Task: estimate the ML-r²SCAN+U result for Be2 Cr1 Fe1 O4 (space group P$\bar{3}$m1).
Answer: average speed of sound 5.4 km s⁻¹

Task: estimate the ML-r2SCAN result for Li2Al2SeS3 (space group C2).
Answer: average speed of sound 3.5 km s⁻¹

Q: What does ML-r2SCAN give for Al2 Ni1 Pd5 (space group I4/mmm)?
A: The average speed of sound is 2.9 km s⁻¹.

Q: What does ML-r2SCAN give for Yb2Ni2As2N (space group C2/m)?
A: The average speed of sound is 2.5 km s⁻¹.

Task: estimate the ML-r²SCAN+rVV10 result for LiSmSe2 (space group R-3m).
Answer: average speed of sound 2.4 km s⁻¹

Q: What does ML-r2SCAN give for Y4Ge2TeS (space group P-6m2)?
A: The average speed of sound is 3.3 km s⁻¹.

Task: estimate the ML-r2SCAN result for CuPtGa2 (space group Fm-3m).
Answer: average speed of sound 1.5 km s⁻¹

Task: estimate the ML-r2SCAN result for Ag1 Au1 Y3 (space group Cmcm).
Answer: average speed of sound 2.3 km s⁻¹

Q: What does ML-r²SCAN+U give for Co1 La1 O6 Te1 (space group P312)?
A: The average speed of sound is 3.7 km s⁻¹.

Q: What does ML-r2SCAN give for As1 Au1 Ba3 (space group C2/m)?
A: The average speed of sound is 1.3 km s⁻¹.

Q: What does ML-r2SCAN give for In1 Ni2 Y2 (space group Cmmm)?
A: The average speed of sound is 2.7 km s⁻¹.

Q: What does ML-r2SCAN give for As4 Co5 (space group I4/m)?
A: The average speed of sound is 3.0 km s⁻¹.

Task: estimate the ML-r2SCAN result for Ag2 Mg1 Sr1 (space group P4/mmm).
Answer: average speed of sound 2.0 km s⁻¹

Q: What does ML-r2SCAN give for Ag4 Mn1 Te4 (space group Cm)?
A: The average speed of sound is 1.2 km s⁻¹.

Q: What does ML-r2SCAN give for As2 Li2 O12 P2 Sr1 (space group I$\bar{4}$)?
A: The average speed of sound is 3.5 km s⁻¹.

Task: estimate the ML-r2SCAN result for LaZrPt6 (space group P4/mmm).
Answer: average speed of sound 2.4 km s⁻¹

Q: What does ML-r2SCAN give for Mg2 N1 O6 Sb1 (space group P2$_{1}$)?
A: The average speed of sound is 3.6 km s⁻¹.

Task: estimate the ML-r2SCAN result for Cu3 Ga8 Ir1 Mg12 Pt12 (space group P$\bar{6}$2m).
Answer: average speed of sound 2.4 km s⁻¹

Q: What does ML-r²SCAN+U give for Bi4 Lu1 Mo2 O14 V1 (space group P1)?
A: The average speed of sound is 2.7 km s⁻¹.

Task: estimate the ML-r2SCAN result for BaYRh2In4 (space group Amm2).
Answer: average speed of sound 2.1 km s⁻¹

Task: estimate the ML-r2SCAN result for C1 Ga1 Ir1 Sr2 (space group P4/mmm).
Answer: average speed of sound 2.7 km s⁻¹

Q: What does ML-r2SCAN give for As1 Li1 Sn1 (space group F$\bar{4}$3m)?
A: The average speed of sound is 2.5 km s⁻¹.

Task: estimate the ML-r2SCAN result for Y4Ge4PdPt3 (space group P-1).
Answer: average speed of sound 2.7 km s⁻¹

Q: What does ML-r2SCAN give for H6 Ru1 Th1 (space group R$\bar{3}$m)?
A: The average speed of sound is 2.9 km s⁻¹.